Within an ML model of a learned potential, Ga0.07Sb0.23Te0.54Se0.16 glass is found to have a density of 5.71 g/cm³.
Within an ML model of a learned potential, SiAlYOxNy glass (Si:Al:Y = 58:24:18, O:N = 81:19) is found to have a density of 3.12 g/cm³.
amorphous Si54Y23Sc23 oxide was studied in an ML model of a learned potential, where its density equals 3.29 g/cm³.
Within an ML model of a learned potential, As0.14Sb0.2Se0.66 glass is found to have a density of 4.80 g/cm³.
Within an ML model of a learned potential, Si0.68Mg0.26Ta0.06O1.77 glass is found to have a density of 2.74 g/cm³.
non-crystalline Ti–Mg–Ta–Si–O (17.2 at.% Ti, 8.4 at.% Mg, 6.3 at.% Ta, 3.2 at.% Si and 64.9 at.% O) was studied in an ML model of a learned potential, where its density equals 4.69 g/cm³.
Within an ML model of a learned potential, AlSiLaTaOxNy glass (Al:Si:La:Ta = 51:31:12:6, O:N = 77:23) is found to have a density of 3.78 g/cm³.
amorphous Pt42Ge17Se41 was studied in an ML model of a learned potential, where its density equals 5.00 g/cm³.
amorphous S52Mg48 oxynitride with 39% N was studied in an ML model of a learned potential, where its density equals 3.20 g/cm³.
Ga0.1Ge0.38Se0.52 glass was studied in an ML model of a learned potential, where its density equals 4.69 g/cm³.
amorphous Si54Sc32Mg14 oxide was studied in an ML model of a learned potential, where its density equals 2.80 g/cm³.
SiAlYOxNy glass (Si:Al:Y = 78:13:9, O:N = 87:13) was studied in an ML model of a learned potential, where its density equals 2.66 g/cm³.